Surrogate-model predictions

{"formula": "ScRh3(110) on a Ba3P2O8(0001) substrate", "xc": "ML-r2SCAN+rVV10", "remark": "this method failed a lab check: work of separation", "separation work [J m⁻²]": 0.78}
{"formula": "Cu(100) on a SrV2O6(100) substrate", "xc": "ML-r2SCAN+rVV10", "remark": "this method failed a lab check: work of separation", "separation work [J m⁻²]": 0.57}
{"formula": "Al(111) on a TmTl(111) substrate", "xc": "ML-r2SCAN+rVV10", "separation work [J m⁻²]": 1.83}
{"formula": "Fm-3m NiSi2(110) on Fd-3m PrPt2(100)", "xc": "ML-r2SCAN+rVV10", "separation work [J m⁻²]": 2.93}
{"formula": "PbF2(110)/Pt(001) interface", "xc": "ML-r2SCAN+rVV10", "remark": "this method failed a lab check: a work of adhesion's change between two substrates", "ideal work of separation (W_sep) [J m⁻²]": 0.7}
{"formula": "MgPd(100) on an Er(0001) substrate", "xc": "ML-r2SCAN+rVV10", "separation work [J m⁻²]": 3.55}
{"formula": "LaH2(111) on a TiSi2(001) (Fddd) substrate", "xc": "ML-r2SCAN+rVV10", "separation work [J m⁻²]": 1.97}
{"formula": "Immm CsS(010) on P212121 Ag2SiO3(010)", "xc": "ML-r2SCAN+rVV10", "separation work [J m⁻²]": 0.99}
{"formula": "NbAs(001) on a ZnV2O6(10-1) substrate", "xc": "ML-r2SCAN+rVV10", "remark": "this method failed a lab check: work of separation", "separation work [J m⁻²]": 2.65}
{"formula": "CuInS2(110) on a Ga2AsP(100) [zincblende (110)] substrate", "xc": "ML-r2SCAN+rVV10", "separation work [J m⁻²]": 1.63}
{"formula": "P63/mmc Co(0001) on P-3m1 Ta2C(0001)", "xc": "ML-r2SCAN+rVV10", "separation work [J m⁻²]": 5.34}
{"formula": "Pm-3m LaPb3(110) on P-6m2 NbN(10-12)", "xc": "ML-r2SCAN+rVV10", "separation work [J m⁻²]": 2.36}
{"formula": "Pmmn CuTe(001) on P-421c Pd4S(100)", "xc": "ML-r2SCAN+rVV10", "separation work [J m⁻²]": 1.45}
{"formula": "WB(112)/Ru(0001) interface", "xc": "ML-r2SCAN+rVV10", "remark": "this method has passed no lab check, and failed one on pairs that react", "ideal work of separation (W_sep) [J m⁻²]": 4.77}
{"formula": "Nb5Te4(110) on a ScGe(001) substrate", "xc": "ML-r2SCAN+rVV10", "separation work [J m⁻²]": 1.1}
{"formula": "Sn(110) on an YF3(010) substrate", "xc": "ML-r2SCAN+rVV10", "remark": "this method failed a lab check: work of separation", "separation work [J m⁻²]": 0.28}